At the ML-r²SCAN with HSE06's shift level, amorphous aluminum silicon potassium oxide (Al0.45Si0.29K0.26O1.385) (remark: a learned potential made the glass; this method failed a lab check) shows an estimated Tauc gap of 5.74 eV.